formula	theory	remark	electron barrier from the first layer into the second [eV]
MgSSe (75% Se)/HgZnS (62.5% Hg) heterojunction, pseudomorphic on InP(110)	ML-HSE06 with spin–orbit coupling	this method failed a lab check	-1.6
HgZnS (31.25% Hg)/Al₀.₈₇₅Ga₀.₁₂₅As₀.₆₂₅Sb₀.₃₇₅ heterojunction, pseudomorphic on Zn₀.₆₂₅Cd₀.₃₇₅Se(001)	ML-HSE06 with spin–orbit coupling	this method failed a lab check	0.9
AlGaAs (43.75% Al)/ZnCdSe (50% Zn) heterojunction, pseudomorphic on GaAs(001)	ML-HSE06 with spin–orbit coupling	this method failed a lab check	-0.8
In₀.₁₂₅Ga₀.₈₇₅As₀.₁₂₅Sb₀.₈₇₅/In₀.₁₂₅Al₀.₈₇₅As₀.₃₇₅Sb₀.₆₂₅ heterojunction, pseudomorphic on In₀.₈₇₅Al₀.₁₂₅As(001)	ML-HSE06 with spin–orbit coupling	this method failed a lab check	0.5
InAsSb (6.25% Sb)/InGaAs (25% In) heterojunction, pseudomorphic on InP(001)	ML-HSE06 with spin–orbit coupling	this method failed a lab check	0.2
InGaP (87.5% In)/In₀.₆₈₇₅Al₀.₁₂₅Ga₀.₁₈₇₅As heterojunction, pseudomorphic on InP(001)	ML-HSE06 with spin–orbit coupling	this method failed a lab check	-0.3
InAsP (68.75% P)/AlAsSb (56.25% Sb) heterojunction, pseudomorphic on InAs(001)	ML-HSE06 with spin–orbit coupling	this method failed a lab check	0.8
InAsP (37.5% P)/Hg₀.₃₁₂₅Mg₀.₆₈₇₅S₀.₅Te₀.₅ heterojunction, pseudomorphic on InP(001)	ML-HSE06 with spin–orbit coupling	this method failed a lab check	0.5
Cd0.4375Mg0.5625S0.9375Se0.0625/AlP on In0.75Al0.25As0.1875P0.8125(001)	ML-HSE06 with spin–orbit coupling	this method failed a lab check	-0.2
magnesium selenide/InGaP (87.5% In) heterojunction, pseudomorphic on InP(001)	ML-HSE06 with spin–orbit coupling	this method failed a lab check	-0.8
indium phosphide/AlGaSb (75% Al) heterojunction, pseudomorphic on InP(001)	ML-HSE06 with spin–orbit coupling	this method failed a lab check	0.6
Al₀.₈₇₅Ga₀.₁₂₅As₀.₃₁₂₅P₀.₆₈₇₅/gallium arsenide heterojunction, pseudomorphic on Al₀.₃₇₅Ga₀.₆₂₅P(001)	ML-HSE06 with spin–orbit coupling	this method failed a lab check	0.4